These calculated values have been blurred a little, so none is exact

Q: What does approximate HSE06 give for Mg on Hf's site next to Sr on Hf's site in monoclinic HfO2 in P21/c (remark: the host may rearrange around Mg_Hf–Sr_Hf(+1); a lower state of Mg_Hf–Sr_Hf(+1) may be missing; the host may rearrange around Mg_Hf(+1); the host may rearrange around Sr_Hf(0))?
A: The pairing energy (positive if bound) for Mg$_\text{Hf}^{•}$ + Sr$_\text{Hf}^{×}$ → (Mg$_\text{Hf}$-Sr$_\text{Hf}$)$^{•}$ is 0.94 eV.